Machine-learning estimates, not calculations

F-43m TiNiSn(100) on Fd-3m CoAl2O4(100) by ML-r²SCAN+rVV10 → interfacial work of separation 2.8 J/m^2
Pm$\bar{3}$n V$_3$Sb(110) on Fm$\bar{3}$m ScSb(100) by ML-r²SCAN+rVV10 → interfacial work of separation 2.6 J/m^2
P6$_3$/m Nb$_3$S$_4$(11$\bar{2}$0) on I4/mmm HfH$_2$(101) by ML-r²SCAN+rVV10 → interfacial work of separation 1.5 J/m^2
P6/mmm LaCu2(10-11) on I-42d SiO2(100) by ML-r²SCAN+rVV10 (remark: this method failed a lab check: work of separation) → interfacial work of separation 2.4 J/m^2
P6$_3$/mmc Sm(0001) on P$\bar{6}$2m CaAgP(10$\bar{1}$0) by ML-r²SCAN+rVV10 (remark: this method failed a lab check: work of separation) → interfacial work of separation 2.3 J/m^2
P213 RuSi(110) on Fm-3m LiBr(110) by ML-r²SCAN+rVV10 → interfacial work of separation 0.4 J/m^2
GaN(10$\bar{1}$0) covered by Hf(0001) by ML-r²SCAN+rVV10 (remark: this method failed its lab check) → interfacial work of separation 3.1 J/m^2
Pm-3m YAg(111) on I4/mmm WSi2(110) by ML-r²SCAN+rVV10 → interfacial work of separation 2.6 J/m^2
P4/mmm FeNi(100) on C2/m Ni$_3$Sn$_4$(20$\bar{1}$) by ML-r²SCAN+rVV10 → interfacial work of separation 3.1 J/m^2
Pm-3m VIr3(110) on P63/mmc AuSn(10-11) by ML-r²SCAN+rVV10 → interfacial work of separation 3.4 J/m^2
P6$_3$/mmc Zr(10$\bar{1}$1) on P6$_3$/mcm Ti$_5$Si$_3$(10$\bar{1}$0) by ML-r²SCAN+rVV10 → interfacial work of separation 4 J/m^2
P63/mmc NiSb(10-10) on R-3m RbLaO2(10-14) by ML-r²SCAN+rVV10 (remark: this method failed a lab check: work of separation) → interfacial work of separation 0.7 J/m^2
Pnma Co$_2$Si(101) on P$\bar{3}$m1 Ni$_2$In$_3$(0001) by ML-r²SCAN+rVV10 → interfacial work of separation 2.7 J/m^2
Fm$\bar{3}$m HfC(100) on Pnma Pt$_2$Ge$_3$(201) by ML-r²SCAN+rVV10 → interfacial work of separation 2.3 J/m^2
Pm-3n W(110) on Im-3m Cr(110) by ML-r²SCAN+rVV10 → interfacial work of separation 4.4 J/m^2
R$\bar{3}$ Ba$_2$BiSbO$_6$(10$\bar{1}$4) on Fm$\bar{3}$m CoO(100) by ML-r²SCAN+rVV10 → interfacial work of separation 1 J/m^2
Im$\bar{3}$m Cr(110) on P6$_3$/mmc Tc(0001) by ML-r²SCAN+rVV10 → interfacial work of separation 5.2 J/m^2
I4/mcm Ta2Si(112) on Pm-3m YbHg(111) by ML-r²SCAN+rVV10 → interfacial work of separation 2.5 J/m^2
Fd$\bar{3}$m LaRu$_2$(100) on I$\bar{4}$2m NiSi$_3$P$_4$(100) by ML-r²SCAN+rVV10 (remark: this method failed a lab check: work of separation) → interfacial work of separation 3.4 J/m^2
Cmcm SrSn(111) on Pnma Pt$_2$Ge$_3$(100) by ML-r²SCAN+rVV10 → interfacial work of separation 2.1 J/m^2
P4$_2$/mnm MoO$_2$(100) on P6$_3$/mmc Mg(10$\bar{1}$0) by ML-r²SCAN+rVV10 → interfacial work of separation 2.4 J/m^2
P4/mmm MnPd(001) on P6$_3$mc CdBr$_2$(0001) [4H polytype] by ML-r²SCAN+rVV10 (remark: this method failed a lab check: work of separation) → interfacial work of separation 0.7 J/m^2
P4/mmm CuAu(110) on I4/m Hf5Te4(110) by ML-r²SCAN+rVV10 → interfacial work of separation 1.6 J/m^2
Fm$\bar{3}$m CaO(100) on P$\bar{3}$m1 Rb$_2$PtC$_2$(10$\bar{1}$0) by ML-r²SCAN+rVV10 → interfacial work of separation 0.2 J/m^2